ML-r²SCAN gives Ti6NbAl3 (P21/m) a max. plasma freq. of 1.7 eV.
ML-r²SCAN gives MnNi₂Ga₃ (Pmmm) a max. plasma freq. of 4.9 eV.
ML-r²SCAN predicts that ScRhNi (Pnma) has a max. plasma freq. of 3.3 eV.
ML-r²SCAN predicts that V₂ZnO (P6₃/mmc) has a max. plasma freq. of 2.2 eV.
ML-r²SCAN gives La₂NpFe₂C₄ (P1) a max. plasma freq. of 1.5 eV.
ML-r²SCAN gives BaLa2RhCo (P4/mmm) a max. plasma freq. of 2.8 eV.
ML-r²SCAN gives YAs₂ZrAu₄ (P4/mmm) a max. plasma freq. of 4.5 eV.
ML-r²SCAN gives Cu₃Pt₃S₈ (R3̄m) a max. plasma freq. of 1.7 eV.
ML-r²SCAN predicts that Y₃Rh₉Ga₃Si₂ (P6̄2m) has a max. plasma freq. of 4.0 eV.
ML-r²SCAN gives Ga₄CoSi₂Ni₁₅Ir₂ (Pbam) a max. plasma freq. of 2.7 eV.
ML-r²SCAN gives Sr2Ni4GeAs3 (P-4m2) a max. plasma freq. of 4.6 eV.
ML-r²SCAN predicts that Nd₃Au₆Sn₅ (Pmmn) has a max. plasma freq. of 4.0 eV.